Rough figures, taken from calculations and perturbed at random

We ran approximate HSE06 on a single La atom replacing Hf and a single N atom replacing O side by side in monoclinic HfO2 (P21/c) (remark: La_Hf–N_O(+1) has rearranged away from the named sites; the host may rearrange around La_Hf–N_O(+1); La_Hf–N_O(0) has rearranged away from the named sites; the host may rearrange around La_Hf–N_O(0)) and found that its ε(+1/0) above the valence band maximum is 1.72 eV.